According to ML-r2SCAN, amorphous SiO2/HfO2 with a mixed-oxide dipole layer (75% P, 25% Na) (remark: a learned potential made the glass; this method failed a lab check; the HfO2 is largely crystalline) has a ΔV_th of -0.83 V. According to ML-r2SCAN+rVV10, Cs3Na3PuSe4 in P1, #1 has a conduction-band effective mass of 5 m₀. According to ML-HSE06, Cs2Hg2ZnSnSb4 in P42/mcm, #132 has an estimated energy gap of 0.0 eV. According to ML-HSE06, an As vacancy in Al2SbAs in P63mc, #186 (remark: further charges may be stable) has an E(0/-) - E_VBM of 0.8 eV. According to ML-r2SCAN+rVV10, Au(111) deposited on BaBiO3(10-1) (remark: this method failed a lab check) has a work of separation W_sep of 1.1 J/m^2. At the ML-r2SCAN+U+rVV10 level, Cs2MnCl4 in I4/mmm, #139 shows an effective mass of holes of 7 m₀. At the ML-HSE06 + SOC level, In0.375Ga0.625As0.75P0.25/In0.75Al0.25As0.0625P0.9375 on AlAs0.9375P0.0625(001) (remark: this method failed a lab check) shows a band offset VBM(first layer) − VBM(second layer) of 0.5 eV. At the ML-r2SCAN+rVV10 level, melt-quenched amorphous Se-P (4 at.% P, balance Se) (remark: a learned potential made the glass) shows a formation energy per atom of 0.1 eV per atom. According to ML-r2SCAN+U, Sr2Zn3O8 in C2/m, #12 (at 300 K) has a monoisotopic lattice thermal conductivity of 4 W m-1 K-1. According to ML-r2SCAN+rVV10, ScAlO3(100) deposited on InSb(100) (remark: this method failed a lab check) has a work of separation W_sep of 0.6 J/m^2. At the ML-HSE06 level, a B vacancy in C7H7BBr2O4 in P-1, #2 (remark: further charges may be stable) shows an E(0/-) - E_VBM of 1.9 eV. According to ML-r2SCAN, a CuPtIrS4(110) slab in Imma, #74 (from the bulk band edges) has an ionization potential of 5.5 eV.